CuCdS4 (#14), (010) face by ML-RPBE => E_ads(N) from RPBE 1.73 eV
hexagonal AuSn(0001) deposited on Sr3As2O8(0001) (R-3m) by ML-r²SCAN+rVV10 (remark: this method failed a lab check) => work of separation (WoS) 0.58 J/m^2
potassium lanthanum sulfide (#166), K vacancy defect (VK) by ML-r²SCAN+rVV10 with HSE06 band edges (remark: further charges may be stable) => (+1/0) level relative to the valence band maximum 0.46 eV
Hf2V3Co (#194) by ML-r2SCAN => bulk modulus B 159 GPa
CsGaB2S2O10 (#2) by ML-HSE06 => formation enthalpy -1.86 eV/atom
BiInS2 (#150) by ML-r²SCAN+rVV10 => formation enthalpy -0.50 eV/atom
CuGa3As2Te2 (#115), Ge atom occupying an As lattice site (GeAs) by ML-r²SCAN+rVV10 with HSE06 band edges (remark: further charges may be stable) => (0/−1) level relative to the valence band maximum 0.02 eV
a-Al2O3 with a W3Lu overlayer by ML-r2SCAN (remark: a learned potential made the glass; this method failed a lab check) => effective work function (EWF) 3.56 eV
Ca2NiGaO5 (#46) by ML-r2SCAN => estimated band-gap energy 0.00 eV
a-Sc2Ca2O5/4H-SiC stack by ML-r²SCAN with hybrid band edges (remark: a learned potential made the glass; this method failed a lab check) => conduction band offset (CBO, barrier for electrons) 0.12 eV
SrPt3Al5 (#63) by ML-r2SCAN => estimated band-gap energy 0.00 eV
P63/mmc Cd(10-10) on P-1 Mg2V2O7(001) by ML-r²SCAN+rVV10 with HSE06 band edges (remark: this method failed a lab check) => electron Schottky barrier 0.37 eV
Pr2W3Si4 (#100), (001) face by ML-r2SCAN => surface energy σ 1.46 J/m^2
Mg5Li2 (#15), (20-1) face by ML-r2SCAN => work function Φ 3.60 eV
yttrium orthoniobate (#14) by ML-r2SCAN => shear modulus μ 76 GPa
WSSe monolayer (Se side down)/V(100) interface by ML-r²SCAN+rVV10 with HSE06 band edges (remark: this method failed a lab check) => electron Schottky barrier 0.85 eV
chromium difluoride dioxide (#146) by ML-G0W0 with spin-orbit coupling => estimated band-gap energy 5.70 eV
a-Sb0.22Te0.02Se0.76 by ML-r²SCAN+rVV10 (remark: a learned potential made the glass) => Young modulus 17.0 GPa
a-ZrO2 with a crystalline HfNb overlayer, with 2 interfacial O atoms per nm² by ML-r2SCAN (remark: a learned potential made the glass) => unrelaxed work of adhesion 3.89 J/m^2
C16H34Ta6O4S2 (#2) by ML-r²SCAN+rVV10 => hole eff. mass 9.7 m_0
amorphous Ir50Y50 oxide by ML-r²SCAN+rVV10 (remark: a learned potential made the glass) => density 7.20 g/cc
H17C14NO6 (#4) by ML-r²SCAN+rVV10 => estimated band-gap energy 3.38 eV
AgCuZnSnSe4 (#82), Li atom occupying a Zn lattice site (LiZn) by ML-HSE06 (remark: further charges may be stable) => (0/−1) level relative to the valence band maximum 0.05 eV
Na2Ir2Zn15 (#166), (12-32) face by ML-r²SCAN+rVV10 => surface energy σ 1.21 J/m^2